Surrogate-model predictions

According to ML-predicted r2SCAN+rVV10, an Au2O3(100)/ε-GaSe(0001) stack has an interface separation energy of 0.46 J/m².
At the ML-predicted r2SCAN+rVV10 level, P42/mnm MoO2(100) on R-3m Bi2Se3(0001) (remark: this method failed a lab check: work of separation) shows an interface separation energy of 0.2 J/m².
According to ML-predicted r2SCAN+rVV10, Mo-terminated A15-structured Mo3Si(001) covered by Pd(111) (remark: this method has passed no lab check, and failed one on pairs that react) has a work of interfacial separation per unit area of 4.15 J/m².
According to ML-predicted r2SCAN+rVV10, an InP(111)A/ZnSe(111)B stack has an interface separation energy of 1.76 J/m².